Mo8IrRh7 (space group Pmma), neutral Rh vacancy, Rh-rich by ML-DFT (r2SCAN) → formation energy 3.0 eV
DyAu10Zn2 (space group Fmmm), neutral vacant Zn site (Va_{Zn}), zinc-rich environment by ML-DFT (r2SCAN) → formation energy 0.8 eV
Sc2ReAl (space group Fm-3m), neutral Sc vacancy, Sc-rich by ML-DFT (r2SCAN) → formation energy 2.2 eV
LaPdGa4 (space group Cmcm), neutral vacant La site (Va_{La}), lanthanum-rich environment by ML-DFT (r2SCAN) → formation energy 3.5 eV
La4NSe3I3 (space group P63mc), neutral vacant Se site (Va_{Se}), selenium-rich environment by ML-DFT (r2SCAN) → formation energy 4.3 eV
K3SbSe3 (space group P213), neutral vacant K site (Va_{K}), potassium-rich environment by ML-r2SCAN+rVV10 → formation energy 3.5 eV
La3TbMo6O24 (space group P1), neutral vacant Tb site (Va_{Tb}), terbium-rich environment by ML-DFT (r2SCAN) → formation energy 14.5 eV
CaMg2Pd2Sn2 (space group R-3m), neutral vacant Pd site (Va_{Pd}), palladium-rich environment by ML-DFT (r2SCAN) → formation energy 1.7 eV
Ba2GdTe4 (space group Pbam), neutral Te vacancy, Te-rich by ML-DFT (r2SCAN) → formation energy 0.8 eV
BaTe2 (space group C2/m), neutral vacant Ba site (Va_{Ba}), barium-rich environment by ML-r2SCAN+rVV10 → formation energy 5.9 eV
Li3Cr2NpS6 (space group C2/m), neutral vacant Np site (Va_{Np}), neptunium-rich environment by ML-r2SCAN+rVV10 → formation energy 4.7 eV
CdIn3AsSe4 (space group P1), neutral Cd vacancy, Cd-rich by ML-DFT (r2SCAN) → formation energy 2.9 eV
TlIn5Hf2(BO3)8 (space group R-3), neutral O vacancy, O-rich by ML-DFT (r2SCAN) → formation energy 5.7 eV
Th2As2Ti2OF2 (space group I4/mmm), neutral vacant Th site (Va_{Th}), thorium-rich environment by ML-DFT (r2SCAN) → formation energy 3.5 eV
Cs10Ag5MgTa4Te20 (space group Fdd2), neutral vacant Ag site (Va_{Ag}), silver-rich environment by ML-r2SCAN+rVV10 → formation energy 1.0 eV
SrNiPt (space group C2/c), neutral vacant Ni site (Va_{Ni}), nickel-rich environment by ML-DFT (r2SCAN) → formation energy 0.4 eV